Machine-learning estimates, not calculations

At the ML-estimated HSE06 hybrid DFT level, a phosphorus–arsenic defect pair (PGa–AsGa) in wurtzite GaN (remark: shallow levels aren't counted) shows a charge-state transition level (2+/1+) referenced to the VBM of 2.88 eV.
According to estimated HSE06 hybrid DFT, Be on B's site next to Si on N's site in BN [F-43m] (remark: shallow levels aren't counted) has a charge-state transition level (1-/2-) under the CBM of 2.36 eV.
According to ML-r2SCAN meta-GGA, gallium interstitial migration in zinc-blende ZnTe (+3 charge state) has a migration barrier of 1.06 eV.
According to surrogate r2SCAN meta-GGA, C migration by the vacancy mechanism in Sc2O3 [Ia-3] (bixbyite, on Sc's site, paired with a vacancy of Sc, charge -2) has a migration barrier of 2.69 eV.
According to ML-estimated HSE06 hybrid DFT, a rhenium–arsenic defect pair (ReZn–AsZn) in wurtzite ZnO has a pair binding energy for As_Zn^{2+} + Re_Zn^{2+} ⇌ (As_Zn-Re_Zn)^{4+} (energy cost of separating the pair) of -1.33 eV.
At the ML-predicted HSE06 hybrid DFT level, a vacancy–arsenic defect pair (VGa–AsO) in beta-Ga2O3 shows a pair binding energy for As_O^{3+} + V_Ga^{1-} ⇌ (As_O-V_Ga)^{2+} (energy cost of separating the pair) of 6.71 eV.
At the surrogate HSE06 hybrid DFT level, a zinc–lanthanum defect pair (ZnZr–LaZr) in m-ZrO2 shows a pair binding energy for La_Zr^{1-} + Zn_Zr^{0} ⇌ (La_Zr-Zn_Zr)^{1-} (energy cost of separating the pair) of 1.24 eV.
At the surrogate HSE06 hybrid DFT level, a tungsten–sodium defect pair (WSn–NaSn) in romarchite (SnO) shows a pair binding energy for neutral defects (energy cost of separating the pair) of 1.02 eV.
At the ML-predicted HSE06 hybrid DFT level, a titanium–silicon defect pair (TiGe–SiGe) in α-quartz GeO2 [P3121] shows a pair binding energy for Si_Ge^{0} + Ti_Ge^{0} ⇌ (Si_Ge-Ti_Ge)^{0} (energy cost of separating the pair) of 0.01 eV.
At the estimated HSE06 hybrid DFT level, an antimony–beryllium defect pair (SbHf–BeHf) in ordered Hf0.5Zr0.5O2 [Pc] (ordered alloy) shows a pair binding energy for Be_Hf^{2-} + Sb_Hf^{1+} ⇌ (Be_Hf-Sb_Hf)^{1-} (energy cost of separating the pair) of 0.66 eV.
According to ML-predicted HSE06 hybrid DFT, an yttrium–sulfur defect pair (YSi–SN) in β-Si3N4 has a pair binding energy for neutral defects (energy cost of separating the pair) of 4.74 eV.
According to ML-predicted HSE06 hybrid DFT, Ag on Si's site next to interstitial C in diamond cubic Si [Fd-3m] has a pair binding energy for neutral defects (energy cost of separating the pair) of 1.44 eV.